Compound	Space group	Theory	Result
Na8HfHg4Cl20	P21	ML-r2SCAN+rVV10	density of states effective mass for electrons 0.7 m_0
C13Cl12F3V5	P-1	ML-r2SCAN with spin–orbit coupling	r2SCAN band gap with spin-orbit coupling 0.9 eV
Mn2Ni3Nb2	R-3m	ML-r2SCAN	R_min at the reflectivity dip 52 %
Zr3CuRh	C2/m	ML-r2SCAN	ε2 at 1.5 eV excluding the intraband (Drude) term 33